Calculated results with some random noise added

wurtzite aluminum nitride, Li replacing Al paired with Y replacing Al | approximate HSE06 hybrid DFT (remark: the host may rearrange around Li_Al–Y_Al(+1)) | transition level below conduction band (+1/-1) 4.63 eV
4H-SiC (P63mc), interstitial C next to interstitial F | approximate HSE06 hybrid DFT (remark: the host may rearrange around C_i–F_i(+1); the host may rearrange around C_i–F_i(0)) | transition level below conduction band (+1/0) 1.35 eV
zincblende Si₀.₅Ge₀.₅, P replacing Si paired with a Si vacancy defect, chemically ordered alloy | approximate HSE06 hybrid DFT (remark: P_Si–v_Si(-1) can rearrange into a lower defect; P_Si–v_Si(-2) can rearrange into a lower defect; P_Si–v_Si can rearrange into a lower defect) | transition level below conduction band (-1/-2) -0.36 eV
diamond (carbon), substitutional Be atom | approximate HSE06 hybrid DFT | transition level below conduction band (+1/0) 5.75 eV
α-germanium, substitutional N atom paired with interstitial H | approximate HSE06 hybrid DFT (remark: N_Ge–H_i(-1) may not be converged) | transition level below conduction band (0/-1) 0.22 eV
h-boron nitride, O replacing N paired with Si replacing B | approximate HSE06 hybrid DFT | transition level below conduction band (+2/+1) 3.13 eV
alpha-Al2O3 (R-3c), N on O's site next to Si on Al's site | approximate HSE06 hybrid DFT (remark: N_O–Si_Al(+4) may not be converged) | transition level below conduction band (+4/+3) 7.51 eV
monoclinic hafnium oxide, Mg replacing Hf paired with interstitial Cu | approximate HSE06 hybrid DFT | transition level below conduction band (+2/+1) 5.13 eV